TaRh3 on InAlAs2(001) was studied in ML-r2SCAN, where its specific interface energy γ_i equals 0.74 J/m2.

The (012) surface of MoNCl (Pmmn) was studied in ML-r2SCAN+D4, where its surface energy γ equals 0.39 J/m2.

Within ML-r2SCAN+rVV10, the (011̄8) facet of Ta₃Ag₄In (No. 166) is found to have an E_vac − E_F of 4.54 eV.

Nb–Ca–N–H glass (51 at.% Nb, 23 at.% Ca, 10 at.% N and 16 at.% H, ρ = 2.766 g/cm³) was studied in ML-r2SCAN+rVV10 (remark: a learned potential made the glass), where its formation energy relative to the pure elements equals -0.04 eV per atom.

Within ML-r2SCAN, LiCuIn2S4 (P21) is found to have an effective mass of a hole (m*_h) of 1.64 m_0.

cobalt(0001) in contact with strontium fluoride (110) was studied in ML-r2SCAN+rVV10 with HSE06 band edges, where its electron injection barrier equals 3.85 eV.

Within ML-r2SCAN, Ta₃Al₄PtRh₆ (No. 107) is found to have an ω_p of 3.37 eV.

MnInGaPO₈ (No. 2) was studied in ML-r2SCAN+U, where its G-modulus equals 62 GPa.